Machine-learning estimates, not calculations

Within surrogate r²SCAN+rVV10, Na (110) [Im-3m] on a K3Bi (10-10) [P63/mmc] substrate (remark: this method failed a lab check: work of separation) is found to have an interfacial work of separation of 0.25 J m⁻².